Machine-learning estimates, not calculations

The Be_In–Mn_In complex in cubic indium(III) phosphide in F-43m was studied in surrogate hybrid DFT (HSE06), where its pair binding energy (energy cost of separating the pair) for Be_In (q = -1) + Mn_In (q = +1) → (Be_In-Mn_In) (q = 0) equals 0.3 eV.
Within ML-hybrid DFT (HSE06), the S_O–Niᵢ complex in monoclinic hafnium dioxide in P2₁/c is found to have a pair binding energy (energy cost of separating the pair) for S_O (q = 0) + Niᵢ (q = +1) → (S_O-Niᵢ) (q = +1) of 0.52 eV.
The As_Si–Kᵢ complex in low quartz (silicon dioxide) was studied in ML-estimated hybrid DFT (HSE06), where its pair binding energy (energy cost of separating the pair) for neutral defects equals 4.86 eV.
Within estimated hybrid DFT (HSE06), C on O's site next to interstitial N in β-Ga2O3 in C2/m is found to have a pair binding energy (energy cost of separating the pair) for C_O (q = +4) + Nᵢ (q = 0) → (C_O-Nᵢ) (q = +4) of 1.64 eV.
The Re_Si–Niᵢ complex in hafnon (hafnium orthosilicate) was studied in estimated hybrid DFT (HSE06), where its pair binding energy (energy cost of separating the pair) for Re_Si (q = -2) + Niᵢ (q = -1) → (Re_Si-Niᵢ) (q = -3) equals 1.31 eV.
The Li_Ga–Nᵢ complex in hexagonal gallium(III) nitride was studied in ML-estimated hybrid DFT (HSE06), where its pair binding energy (energy cost of separating the pair) for Li_Ga (q = -2) + Nᵢ (q = +1) → (Li_Ga-Nᵢ) (q = -1) equals 2.26 eV.
Within estimated hybrid DFT (HSE06), S on C's site next to interstitial Li in 4H-SiC in P63mc is found to have a pair binding energy (energy cost of separating the pair) for Fermi level at the conduction band minimum of 1.05 eV.
Within ML-estimated hybrid DFT (HSE06), the Mo_In–V_O complex in bixbyite indium sesquioxide is found to have a pair binding energy (energy cost of separating the pair) for Mo_In (q = +1) + V_O (q = +2) → (Mo_In-V_O) (q = +3) of -0.58 eV.
P on Ga's site next to a vacancy of As in zinc-blende GaAs in F-43m was studied in estimated hybrid DFT (HSE06), where its pair binding energy (energy cost of separating the pair) for P_Ga (q = +2) + V_As (q = -1) → (P_Ga-V_As) (q = +1) equals 1.36 eV.
F on O's site next to interstitial Fe in rutile SnO2 in P42/mnm was studied in ML-predicted hybrid DFT (HSE06), where its pair binding energy (energy cost of separating the pair) for F_O (q = +1) + Feᵢ (q = +2) → (F_O-Feᵢ) (q = +3) equals -0.7 eV.
Within ML-predicted hybrid DFT (HSE06), a Ga substitutional on Ti next to a K substitutional on Ti in rutile TiO₂ is found to have a pair binding energy (energy cost of separating the pair) for neutral defects of 1.02 eV.
Ca on La's site next to Re on La's site in hexagonal La2O3 in P-3m1 was studied in ML-predicted hybrid DFT (HSE06), where its pair binding energy (energy cost of separating the pair) for Fermi level in the middle of the gap equals 0.43 eV.